Properties predicted by machine learning for real and hypothetical materials (not simulated directly).

Al4Zn3Fe2 (#129) by ML-DFT-r2SCAN => specific heat at constant volume at 298 K 0.490 kJ/(kg K)
Ca4AlTl6InNi8 (#82) by ML-DFT-r2SCAN => bulk resistivity times mean free path along the axis where the product is largest 25.6 ×10⁻¹⁶ Ω m²
Lu3Cu2S6 (#139) by ML-DFT-r2SCAN => ρλ along the most favorable axis 25.8 ×10⁻¹⁶ Ω m²
NbCo16Pt4Rh3 (#36) by ML-DFT-r2SCAN => maximum plasma frequency 3.91 eV
KY5S8 (#8) by ML-r2SCAN+rVV10 => total magnetic moment per atom 0.000 μ_B/atom
CsB2Ir2Au (Cmmm) by ML-DFT-r2SCAN => ε_2^inter(5 eV) 5.80
Ag2RuF6 (C2221) by ML-DFT-r2SCAN => infrared intensity sum 2102 km/mol
Rb2CaCdBr6 (#164) by ML-DFT-HSE06 => predicted lowest direct bandgap including spin-orbit interaction 4.30 eV
ordered RhSn0.25Si0.75 (#146) by ML-DFT-r2SCAN => Poisson ratio 0.322
ZnNiSeS3 (#2) by ML-r2SCAN+SOC => r2SCAN E_g w/ SOC 0.51 eV
Immm RbO(001) on P-43m Cu3VSe4(110), fit 2 by ML-r2SCAN+rVV10 with HSE06 band edges => E_c(RbO) - E_c(Cu3VSe4) 2.18 eV
Ca6SbN5 (Cmcm) by ML-DFT-r2SCAN => second-order elastic constant C66 46.3 GPa